Estimated by a model fitted to DFT

Calculations on interstitial O as a nearest neighbour of Ga substituting for Sb in zinc-blende GaSb with ML-HSE06 yield an energy gain upon Ga_Sb(0) + O_i(0) → Ga_Sb–O_i(0) of 0.77 eV.

Calculations on P replacing a N atom paired with a V_Si vacancy in β-Si3N4 with estimated HSE06 yield a binding energy of the neutral pair of 5.94 eV.

With ML-estimated HSE06, we obtain for C at a N site paired with Ti at a Ga site in wurtzite GaN a binding energy of the neutral pair of 2.82 eV.

Calculations on substitutional As on the N sublattice next to a Sc atom occupying an Al site in wurtzite AlN (space group P63mc) with ML-predicted HSE06 yield a defect-pair binding energy for As_N(+3) + Sc_Al(0) + h⁺ → As_N–Sc_Al(+4) of 0.66 eV.

With ML-predicted HSE06, we obtain for As occupying one O site with a single Si atom replacing O as its nearest neighbour in cuprite Cu2O a binding energy for all-neutral constituents of 0.85 eV.

With ML-HSE06, we obtain for one C atom in an interstitial position and one As atom in place of a host Si atom side by side in zircon-type HfSiO4 a fixed-charge binding energy (q = +2) of -0.16 eV.

With surrogate HSE06, we obtain for the Sb_C-Cl_i pair in cubic diamond (C) a defect-pair binding energy for Sb_C(+1) + Cl_i(+1) → Sb_C–Cl_i(+2) of -0.95 eV.

Calculations on the Cd_Zr-Na_Zr complex in zircon-type ZrSiO4 with ML-estimated HSE06 yield a pair binding energy at total charge +1 of 0.59 eV.

Calculations on Ga in place of one S atom paired with substitutional N on the S sublattice in 2H-WS2 with ML-predicted HSE06 yield a binding energy for Ga_S(0) + N_S(-1) → Ga_S–N_S(-1) of 0.49 eV.

Calculations on Zn on the Si site beside Be substituting for Si in orthorhombic Si2N2O with ML-estimated HSE06 yield a complex binding energy with E_F at the valence band's top of 0.91 eV.

Calculations on a Zn monovacancy adjacent to a vanadium interstitial defect in wurtzite ZnO (space group P6_3mc) with ML-estimated DFT-HSE06 yield a binding energy Eb (energy cost of separating the pair) for V_Zn^2- + vanadium_i^3+ → (V_Zn-vanadium_i)^+ of 5.04 eV.

With surrogate HSE06, we obtain for a nearest-neighbor pair of a N interstitial and substitutional Re on the Si sublattice in alpha-quartz SiO2 (space group P3221) a binding energy (positive if they attract) (Re_Si(+1) + N_i(-1) → Re_Si–N_i(0)) of 2.85 eV.

Calculations on the Re_Ga-Li_i complex in zinc-blende GaAs (space group F-43m) with ML-estimated HSE06 yield a binding energy (positive if they attract) (Re_Ga(-1) + Li_i(+1) → Re_Ga–Li_i(0)) of 0.49 eV.

With ML-estimated HSE06, we obtain for a single Sb atom replacing Si adjacent to Na at an interstitial site in silicon a binding energy with the Fermi level at mid-gap of -0.39 eV.

Calculations on Bi substituting for Si paired with a Pd atom occupying a Ge site in zinc-blende SiGe (an ordered alloy) with ML-predicted HSE06 yield a binding energy (positive if they attract) (between neutral defects) of 1.21 eV.

With ML-estimated HSE06, we obtain for the O monovacancy directly beside substitutional C on the O site in tetragonal SrTiO3 a fixed-charge binding energy (q = 0) of 0.27 eV.

Calculations on the Sn_La-Sr_La complex in hexagonal La2O3 with ML-predicted HSE06 yield an energy gain upon Sn_La(+1) + Sr_La(-1) → Sn_La–Sr_La(0) of 0.26 eV.

With surrogate HSE06, we obtain for a complex of sodium substituting for carbon and a titanium atom occupying a carbon site in 4H-SiC a fixed-charge binding energy (q = +3) of 1 eV.

Calculations on one F atom in place of a host P atom immediately neighbouring the Mn_In substitutional defect in zinc-blende InP with surrogate HSE06 yield a binding energy with the Fermi level at the conduction band's bottom of 0.61 eV.

Calculations on In substituting for Hf paired with a Cu interstitial in polar orthorhombic HfO2 with estimated HSE06 yield a binding energy, neutral complex from neutral partners of 4.94 eV.

With ML-HSE06, we obtain for the S_Ge-Zn_Ge pair in diamond-cubic Ge a binding energy in the neutral charge state of 2.47 eV.

Calculations on a nickel interstitial beside titanium substituting for gallium in CuAu-I ordered InGaAs2 (an ordered alloy) with surrogate HSE06 yield a binding energy (positive if they attract) (between neutral defects) of 0.13 eV.

With ML-predicted HSE06, we obtain for the Ag_Cd-As_Te complex in zinc-blende CdTe a binding energy associated with Ag_Cd(-1) + As_Te(-1) → Ag_Cd–As_Te(-2) of -0.35 eV.

Calculations on S on O's site next to interstitial O in β-Ga2O3 with estimated HSE06 yield a binding energy (positive if they attract) (between neutral defects) of 0.58 eV.

Calculations on a nearest-neighbor pair of Ta on the Zn site and Ca on the Zn site in sphalerite (ZnS) with ML-HSE06 yield a complex binding energy, Ca_Zn(0) + Ta_Zn(0) → Ca_Zn–Ta_Zn(0) of 0.12 eV.

Calculations on Fe substituting for Al next to interstitial Be in α-Al2O3 with ML-estimated HSE06 yield an association energy for Fe_Al(0) + Be_i(+2) → Fe_Al–Be_i(+2) of 0.16 eV.

Calculations on Zn at a site normally held by Y as a nearest neighbour of Zn on the Y sublattice in bixbyite Y2O3 with surrogate HSE06 yield a binding energy associated with Zn_Y(-1) + Zn_Y(0) → Zn_Y–Zn_Y(-1) of 0.61 eV.

With surrogate HSE06, we obtain for a N_O substitution beside As replacing a Mg atom in rock-salt MgO a binding energy (positive if they attract) (As_Mg(+2) + N_O(0) → As_Mg–N_O(+2)) of 2.72 eV.

With surrogate HSE06, we obtain for the C_Se-V_Se pair in 2H-WSe2 (space group P63/mmc) a Fermi-level-dependent binding energy at the valence band's top of 1.08 eV.

With estimated HSE06, we obtain for a nearest-neighbor pair of a F atom at an interstitial site and Nb in place of one In atom in bixbyite In2O3 (space group Ia-3) a charge-conserving binding energy for Nb_In(+2) + F_i(-1) → Nb_In–F_i(+1) of 1.01 eV.

Calculations on a nearest-neighbor pair of titanium replacing a zinc atom and a Hf_In substitution in InGaZnO4 (space group P2/m) (an ordered alloy) with surrogate HSE06 yield an energy gain upon Hf_In(+1) + Ti_Zn(+2) → Hf_In–Ti_Zn(+3) of -0.38 eV.

Calculations on the nearest-neighbour pair of a single C interstitial and Lu at a site normally held by Ce in ceria (CeO2) (space group Fm-3m) with estimated HSE06 yield a complex binding energy for total charge -1 of 0.67 eV.